# Surrogate-model predictions for possibly hypothetical materials (not calculations)

orthorhombic Ag<sub>2</sub>HgHfSe<sub>2</sub>O<sub>2</sub> [No. 42], (010) surface
functional: ML-DFT-r2SCAN
estimated forbidden gap width at the crystal surface: 0.3 eV

Mo6RhCo [Cmmm]
functional: ML-DFT-r2SCAN
D(E<sub>F</sub>) with spin-orbit interaction: 0.62 per eV per atom

monoclinic Ga<sub>6</sub>Sb<sub>2</sub>PSe<sub>3</sub> [No. 12]
functional: ML-DFT-r2SCAN
solar absorptance α<sub>s</sub> (opaque): 59 %

tetragonal CaPd<sub>2</sub>InGa [No. 129]
functional: ML-DFT-r2SCAN
elastic tensor component C<sub>11</sub>: 106 GPa

Si10H10N4 [P-1]
functional: ML-r2SCAN+rVV10 shifted to the HSE06 gap
birefringence (λ = 589 nm): 0.3

La4TmAg10Pt10Au [No. 147]
functional: ML-DFT-r2SCAN
universal elastic anisotropy index: 0.3

monoclinic FeTeBr<sub>4</sub> [No. 15]
functional: ML-r2SCAN + spin-orbit coupling
CB spin splitting: 0 meV

rhombohedral YLaSeTe [No. 160]
functional: ML-DFT-r2SCAN
reflectivity at the dip wavelength: 15 %

rhombohedral HfMgF<sub>6</sub> [No. 148]
functional: ML-DFT-r2SCAN
estimated volume deformation potential of the band gap a<sub>V</sub>: -1.5 eV

tetragonal C<sub>14</sub>H<sub>6</sub>CoKN<sub>2</sub>O<sub>8</sub> [No. 88]
functional: ML-r2SCAN+rVV10
elastic tensor component C<sub>12</sub>: 17 GPa

rhombohedral NaBi<sub>2</sub>RhSe<sub>5</sub> [No. 166], at T = 300 K
functional: ML-r2SCAN+rVV10
median group velocity of heat-carrying phonons: 1.6 km s⁻¹

a-Y<sub>40</sub>Si<sub>50</sub>Co<sub>10</sub>
functional: ML-DFT-r2SCAN
remark: a learned potential made the glass
average distance between bonded atoms: 2.99 Å